{"compound": "S-terminated Ti2SC (0001) (211 MAX type)/Rh (001) interface", "method": "ML-r2SCAN+rVV10", "remark": "this method failed a lab check", "work of adhesion (at most twice the metal's surface energy) [J/m²]": 2.83}